a LuZr gate electrode on amorphous ZrO2, with 2 O/nm² at the interface was studied in ML-r2SCAN (remark: a learned potential made the glass), where its unrelaxed work of separation equals 4.7 J/m^2.

Within ML-r2SCAN, ZrW on amorphous ZrO2 with 2 O/nm² between them (remark: a learned potential made the glass) is found to have an unrelaxed work of separation of 4.0 J/m^2.